Predictions of a model fitted to DFT for possibly hypothetical materials (not first-principles results).

* Ca(SCN)2 in C2/c, Co on Ca's site: ML-hybrid DFT (HSE06) (remark: further charges may be stable) acceptor ionization energy (0/−) 3.18 eV